Estimates, from a fitted model

Columns: ML-estimated bandgap [eV]; ML-estimated Young's modulus E [GPa]
RbTa0.95Cu2Te4As0.05 is 1.37, 26.7
LaAgTe2 is 1.18, 55
Al0.95Ga0.05N0.49Sb0.51 is 0.92, 101
RbBiS2O8 (P-1) is 4.00, 53
EuMg2Bi1.2P0.8 is 0.58, 70
Nd2Hf4O11 is 4.79, 220
K3ZnHI4 is 4.53, 16.5
Ba3Y1.16Ho0.84P4S16 is 3.31, 43.3
NaSi2P3 (C2/c) is 1.94, 66
Ba1.46La0.54FeSbO6 (C2/m) is 1.98, 167
Zn6Si3As2P6 is 1.81, 127
Zn0.97Sr0.03Sc2Se4 is 1.40, 71
Na0.27K0.73Ag2PS4 is 2.91, 38.5
Ba3GeSb2Se8 is 1.11, 42.7
CuP0.5Ta0.5O3 is 2.62, 86
NiK6Pb4S2O14 is 3.13, 38.6
Si0.05C0.95 is 4.38, 832
NaVSe2O7 (Cmc2_1) is 2.69, 60
Na0.04Li0.96H is 5.63, 73
Sn0.76Sb0.24O2 is 3.72, 244
ScH3 is 2.38, 142
Ca2Sb2Te3O2 is 0.99, 50
CaSn0.72Al0.28O3 is 4.70, 215
Sr4Ga0.9Al0.1N3O is 1.83, 100